# Machine-learning estimates (not simulated directly)

compound  method  remark  work of separation [J/m²]
I-42d CuInTe2(110) on R-3m BaGeF6(11-20)  ML-r2SCAN+rVV10  this method failed a lab check  0.23
ThRh3 (110) grown on InP (100)  ML-r2SCAN+rVV10  this method failed a lab check  3.62
I41/a BaMoO4(101) on I-42d CuInSe2(110)  ML-r2SCAN+rVV10  this method failed a lab check  0.52
Zr3Si (100) grown on Nb5Si3 (100)  ML-r2SCAN+rVV10  this method failed a lab check  4.21
ZrW2 (111) grown on ZnO (10-10)  ML-r2SCAN+rVV10  this method failed a lab check  3.38
YB4 (100) grown on cubic GaN (111)A  ML-r2SCAN+rVV10  this method failed a lab check  3.47
Ca2PI (10-14) grown on InSe (0001) [P6_3/mmc]  ML-r2SCAN+rVV10  this method failed a lab check  0.31
TlErS2 (0001) grown on Ni3C (10-14)  ML-r2SCAN+rVV10  this method failed a lab check  1.38
Mo (100) grown on GdVO4 (100)  ML-r2SCAN+rVV10  this method failed a lab check  1.79
YB12 (110) grown on La2Si2O7 (001), coincidence cell 2  ML-r2SCAN+rVV10  this method failed a lab check  1.65
Sn (110) grown on InGaN2 (110) [wurtzite (10-10)]  ML-r2SCAN+rVV10  this method failed a lab check  1.63
SrCl2 (111) grown on Si (111), coincidence cell 2  ML-r2SCAN+rVV10  this method failed a lab check  0.70
Te (10-10) grown on Bi2Al4O9 (100)  ML-r2SCAN+rVV10  this method failed a lab check  0.32
P4/nmm HfSiS(001) on I-42d CaGeN2(001)  ML-r2SCAN+rVV10  this method failed a lab check  0.96
TiAl3 (112) grown on ZnWO4 (010)  ML-r2SCAN+rVV10  this method failed a lab check  1.35
Pd7Se2 (100) grown on SmSI (0001)  ML-r2SCAN+rVV10  this method failed a lab check  0.55
Pnma NiSi(001) on R-3m KPrTe2(10-14)  ML-r2SCAN+rVV10  this method failed a lab check  0.92
cubic TaN (100) grown on LaZn (111)  ML-r2SCAN+rVV10  this method failed a lab check  2.17
BaS (100) grown on CaBr2 (100)  ML-r2SCAN+rVV10  this method failed a lab check  0.26
Fe2B (211) grown on orthorhombic BaTiO3 (100)  ML-r2SCAN+rVV10  this method failed a lab check  1.91
Cmce BaB2Se6(001) on F-43m BN(100), fit 2  ML-r2SCAN+rVV10  this method failed a lab check  0.62
Ge4As2Te7 (0001) grown on ScF3 (110)  ML-r2SCAN+rVV10  this method failed a lab check  0.17
Fm-3m ZrO2(111) on Pmn21 Cu3PSe4(010)  ML-r2SCAN+rVV10  this method failed a lab check  0.54
Ta6S (001) grown on CuGaS2 (110)  ML-r2SCAN+rVV10  this method failed a lab check  2.87
Zr3O (0001) grown on GdNbO4 (110)  ML-r2SCAN+rVV10  this method failed a lab check  1.95
Ir (100) grown on Mo (110)  ML-r2SCAN+rVV10  this method failed a lab check  6.57
AlAs (110) grown on ScF3 (110)  ML-r2SCAN+rVV10  this method failed a lab check  1.26
TiSe (10-10) grown on SrS (100), coincidence cell 2  ML-r2SCAN+rVV10  this method failed a lab check  0.35
TiIr3 (100) grown on Sb2Se3 (100)  ML-r2SCAN+rVV10  this method failed a lab check  2.75
Pmn21 Ag3AsS4(010) on P63/mmc Li3P(0001)  ML-r2SCAN+rVV10  this method failed a lab check  0.82
P-3m1 PtSe2(0001) on Pm-3m Pd3Sn(110), fit 3  ML-r2SCAN+rVV10  this method failed a lab check  1.57
Ti2InN (0001) grown on TaB (010)  ML-r2SCAN+rVV10  this method failed a lab check  5.41